Machine-learning estimates, not calculations

- Pm-3m YMg(100) on Pm-3m ScAl3(110): surrogate r2SCAN+rVV10 ideal work of separation (W_sep) 2.3 J/m²